Q: What does ML-r²SCAN+rVV10 give for AgAlSe$_2$ (101)/TiGa$_3$ (001) (remark: this method failed a lab check)?
A: The separation work is 1.4 J/m².